Surrogate-model predictions

Q: What does ML-r²SCAN+rVV10 give for the LaBO₃(100) [Pnma]/BiI₃(011̄2) [R3̄] interface?
A: The work of separation is 0.5 J/m².

Task: estimate the ML-r²SCAN+rVV10 result for a film of Ca(001) on orthorhombic perovskite-type LaInO₃(001) (remark: this method failed a lab check: a work of adhesion's change between two substrates).
Answer: work of separation 2.4 J/m²